Machine-learning estimates, not calculations

Compound & Functional & Remark & Work of separation [J/m²] \\
\hline
PtTe (0001) on top of TaAs2 (10-1) & ML-predicted r2SCAN+rVV10 & - & 0.54 \\
Zr3Al3C5 (0001) on top of ScB12 (111) & ML-predicted r2SCAN+rVV10 & - & 3.25 \\
TmIn3 (111) on top of CdCl2 (0001) & ML-predicted r2SCAN+rVV10 & this method failed a lab check: work of separation & 0.42 \\
CoPt (001) on top of PtSe2 (0001) & ML-predicted r2SCAN+rVV10 & - & 1.92 \\
Fm-3m Ca(111) on I4/m Nb4N5(001) & ML-predicted r2SCAN+rVV10 & - & 1.89 \\
I4/mcm Co2B(110) on Pnma TiSi(001) & ML-predicted r2SCAN+rVV10 & - & 3.84 \\
FePt (001) on top of ZrW2 (111) & ML-predicted r2SCAN+rVV10 & - & 5.47 \\
Mo2N (001) on top of Ca4Bi2O (001) & ML-predicted r2SCAN+rVV10 & this method failed a lab check: work of separation & 1.17 \\
SrRuO3 (010) on top of NdZn (100) & ML-predicted r2SCAN+rVV10 & - & 4.84 \\
Nb2Se (001) on top of SmRh (100) & ML-predicted r2SCAN+rVV10 & - & 2.46 \\
BiCuS2 (001) on top of AcOBr (001) & ML-predicted r2SCAN+rVV10 & - & 0.25 \\
Ta2AlC (0001) on top of Nb (110) & ML-predicted r2SCAN+rVV10 & - & 5.5 \\
P42/nmc HfO2(001) on P4/mmm K2PdCl4(001) & ML-predicted r2SCAN+rVV10 & - & 0.24 \\
cubic CuI (110) on top of Ba3Nb2O8 (0001) & ML-predicted r2SCAN+rVV10 & - & 0.28 \\
ThRh3 (110) on top of Nb2Se9 (001) & ML-predicted r2SCAN+rVV10 & this method failed a lab check: work of separation & 2.34 \\
Au (100) on top of La2O2Te (103) & ML-predicted r2SCAN+rVV10 & this method failed a lab check: work of separation & 1.1 \\
Pnma Ru2Si(100) on P6/mmm ThNi2(10-10) & ML-predicted r2SCAN+rVV10 & - & 5.64 \\
Pd (110) on top of MnPt (001) & ML-predicted r2SCAN+rVV10 & - & 4.36 \\
SrNbO3 (010) on top of ScVO4 (101) & ML-predicted r2SCAN+rVV10 & this method failed a lab check: work of separation & 1.96 \\
Tl (0001) on top of Y6WO12 (11-20) & ML-predicted r2SCAN+rVV10 & this method failed a lab check: work of separation & 0.67 \\
Pnma Sb2S3(101) on P2/c InTaO4(110) & ML-predicted r2SCAN+rVV10 & - & 0.41 \\
c-BN (100) on top of Rb2Se3 (010) & ML-predicted r2SCAN+rVV10 & - & 0.86 \\
Al (100) on top of YSe (100) & ML-predicted r2SCAN+rVV10 & - & 1.64 \\
K (100) on top of Ir (111) & ML-predicted r2SCAN+rVV10 & - & 1.72 \\